# Values estimated by a neural network for possibly hypothetical materials

CoSi(110)/InGaAs2(100) [zincblende (110)] | ML-r2SCAN+rVV10 with HSE06 band edges (remark: this method failed a lab check) | φ_Bn -0.06 eV
CuPd(110) deposited on AlF3(11−20) | ML-r2SCAN+rVV10 with HSE06 band edges | φ_Bn 1.88 eV
YAgIn5 intermetallic in P4/mmm, #123 | ML-r2SCAN+rVV10 | ΔH_f -0.29 eV per atom
K2TiHF7(001) surface in P2_1/m, #11 | ML-r2SCAN+U+rVV10 | ionization potential (IP) 9.03 eV
PAsSe in P2_13, #198, neutral selenium vacancy defect (Vac_Se), in the selenium-rich limit | ML-r2SCANh | formation energy E_f 1.10 eV
Hf2In intermetallic in P6_3/mmc, #194, neutral hafnium vacancy defect (Vac_Hf), in the hafnium-rich limit | ML-r2SCAN | formation energy E_f 1.40 eV
Y4Si2Ni3As2P in Cmcm | ML-r2SCAN | incompressibility 114 GPa
SbVO4(001) surface in I4_1/a, #88 | ML-r2SCAN+rVV10 | ionization potential (IP) 6.97 eV
Ti6SiB in P-3m1, #164 | ML-r2SCAN | ΔH_f -0.35 eV per atom
barium gold silicide Ba2Au3Si in Fmmm, #69, (110) surface | ML-r2SCAN | E_surf 0.61 J m-2
amorphous Al56As44 oxide | ML-HSE06 (remark: a learned potential made the glass) | estimated band gap including tail states 4.83 eV
yttrium germanide Y2Ge5 in Pmmn, #59 | ML-r2SCAN (remark: without LO-TO splitting) | maximum zone-center phonon frequency (no LO-TO splitting) 241 cm-1
BaPdS2(010) grown on BaSnO3(100), fit 2 | ML-r2SCAN+rVV10 (remark: this method failed a lab check) | separation work 1.06 J m-2
Ba3Pd4Ag2 intermetallic in P2/c, #13 | ML-r2SCAN | estimated electronic band gap 0.00 eV
rubidium dysprosium sulfide RbDyS2 in R-3m, #166, fluorine at the sulfur position (F_S) | ML-HSE06 (remark: further charges may be stable; 4f levels left out) | (0/-) acceptor level above the valence band 3.45 eV
BaTeSe2 in Pm, F on Se's site, in the growth that favours it most | ML-r2SCAN+rVV10 with HSE06 band edges (remark: further charges may be stable) | formation energy with the Fermi level at midgap 1.24 eV
TiNbNi14 in P4/mmm | ML-PBEsol | estimated electronic band gap 0.00 eV
tantalum mercury palladium selenide Ta2HgPd3Se9 in P2_1/m, #11 | ML-r2SCAN (remark: without LO-TO splitting) | maximum zone-center phonon frequency (no LO-TO splitting) 282 cm-1
hexagonal YSi2(10-11)/SnO2(101) | ML-r2SCAN+rVV10 with HSE06 band edges (remark: this method failed a lab check) | φ_Bn -0.26 eV
La3MnBSe7 in P6_3, #173 | ML-r2SCAN+rVV10 | estimated electronic band gap 1.59 eV
rhodium germanide RhGe in Pnma, #62 | ML-r2SCAN | electrical resistivity at 300 K 41.0 μΩ·cm
Ta(110)/monolayer Bi2Se3 contact | ML-r2SCAN+rVV10 | unrelaxed work of adhesion 5.49 J m-2
β-(InxGa1−x)2O3 (x = 0.125)–β-(AlxGa1−x)2O3 (x = 0.625) heterointerface, strained to β-Al0.75Ga1.25O3 (010) | an ML model of a dielectric-dependent hybrid + spin-orbit coupling (remark: this method failed a lab check) | valence-band offset (first layer minus the second layer) 0.07 eV
zinc telluride ZnTe2 in Pnnm, #58, (101) surface | ML-r2SCAN | ionization potential (IP) 4.90 eV